Values estimated by a neural network.

ML-r²SCAN+rVV10 predicts that amorphous La86Zr7B4Al3 oxynitride with 22% N (remark: a learned potential made the glass) has a Young's modulus of 75 GPa.

ML-r2SCAN gives a-La₆₀Ge₄₀ (remark: a learned potential made the glass; the modulus is about 15% above a fully relaxed glass's) a Young's modulus of 46 GPa.

ML-r²SCAN+rVV10 predicts that amorphous Ni40Ge30Zr24B6 oxide (remark: a learned potential made the glass) has a Young's modulus of 98 GPa.

ML-r²SCAN+rVV10 predicts that a-Si₀.₆₇La₀.₂₈Al₀.₀₅O₁.₇₀₁N₀.₀₉ (remark: a learned potential made the glass) has a Young's modulus of 77 GPa.

ML-r²SCAN+rVV10 predicts that a-Si₇₀Ga₃₀ (remark: a learned potential made the glass) has a Young's modulus of 98 GPa.

ML-r²SCAN+rVV10 predicts that a-Al₇₀N₃₀ (ρ = 2.248 g/cm³) (remark: a learned potential made the glass) has a Young's modulus of 146 GPa.

ML-r2SCAN predicts that amorphous W35Ni55N5Ta5 (remark: a learned potential made the glass; the modulus is about 15% above a fully relaxed glass's) has a Young's modulus of 178 GPa.

ML-r²SCAN+rVV10 gives a-(Al₂O₃)₀.₄₅₁(MgO)₀.₃₆₁(SiO₂)₀.₁₃₅(Na₂O)₀.₀₅₃ (remark: a learned potential made the glass) a Young's modulus of 121 GPa.

ML-r²SCAN+rVV10 gives amorphous Sn6Ge12Se82 (remark: a learned potential made the glass) a Young's modulus of 13 GPa.

ML-r²SCAN+rVV10 gives amorphous Zr66Ti19Sr15 oxide (remark: a learned potential made the glass) a Young's modulus of 117 GPa.

ML-r2SCAN predicts that Co₇₅Al₂₅ metallic glass (remark: a learned potential made the glass; the modulus is about 15% above a fully relaxed glass's) has a Young's modulus of 155 GPa.

ML-r²SCAN+rVV10 gives a-Zr₀.₅Ga₀.₂₉La₀.₂₁O₁.₁₄₆N₀.₄₀₃ (remark: a learned potential made the glass) a Young's modulus of 115 GPa.

ML-r²SCAN+rVV10 gives amorphous Ni60Hf22Lu18 oxide (remark: a learned potential made the glass) a Young's modulus of 116 GPa.

ML-r²SCAN+rVV10 predicts that amorphous As19Zr14Zn67 (remark: a learned potential made the glass) has a Young's modulus of 76 GPa.

ML-r²SCAN+rVV10 predicts that a-(Al₂O₃)₀.₇₇(HfO₂)₀.₂₃ (remark: a learned potential made the glass) has a Young's modulus of 161 GPa.

ML-r²SCAN+rVV10 gives a-Ge₁₂Sb₅₀Se₃₈ (at.%) (remark: a learned potential made the glass) a Young's modulus of 26 GPa.

ML-r²SCAN+rVV10 gives a-(In₂O₃)₀.₇₅₄(HfO₂)₀.₂₄₆ (remark: a learned potential made the glass) a Young's modulus of 113 GPa.

ML-r²SCAN+rVV10 gives a-B₀.₅₂Al₀.₄₈O₁.₀₇₂N₀.₂₈₅ (remark: a learned potential made the glass) a Young's modulus of 111 GPa.

ML-r²SCAN+rVV10 predicts that a-(Nb₂O₅)₀.₅₃(Ga₂O₃)₀.₃₄(B₂O₃)₀.₁₃ (remark: a learned potential made the glass) has a Young's modulus of 69 GPa.

ML-r²SCAN+rVV10 gives a-(Al₂O₃)₀.₈₄(Y₂O₃)₀.₁₆ (remark: a learned potential made the glass) a Young's modulus of 143 GPa.

ML-r²SCAN+rVV10 gives amorphous Si56Mg44 oxynitride with 25% N (remark: a learned potential made the glass) a Young's modulus of 125 GPa.

ML-r²SCAN+rVV10 gives amorphous Te72Zn19Ge9 oxide (remark: a learned potential made the glass) a Young's modulus of 48 GPa.

ML-r²SCAN+rVV10 gives a-Ta₃₀C₃₀N₃₅H₅ (at.%, ρ = 2.965 g/cm³) (remark: a learned potential made the glass) a Young's modulus of 352 GPa.

ML-r²SCAN+rVV10 predicts that a-Zr₀.₇₅Al₀.₂₅O₀.₆₆₂N₀.₈₀₉ (remark: a learned potential made the glass) has a Young's modulus of 154 GPa.